Approximate values from a learned model for real and hypothetical materials:

[ML-r2SCAN+rVV10] tetragonal CoGa3(001)/β-Zr2N2S(0001) (remark: this method failed a lab check): work of separation = 1.6 J/m²
[ML-r2SCAN+rVV10] orthorhombic Rb2PtS2(011)/rhombohedral Ba3As2O8(0001) (remark: this method failed a lab check): work of separation = 0.6 J/m²
[ML-r2SCAN+rVV10] pyrite-type PdAs2(100)/orthorhombic ZnSiN2(100) (remark: this method failed a lab check): work of separation = 1.5 J/m²
[ML-r2SCAN+rVV10] orthorhombic SiSe2(010)/tetragonal Bi2O2Se(103) (remark: this method failed a lab check): work of separation = 0.3 J/m²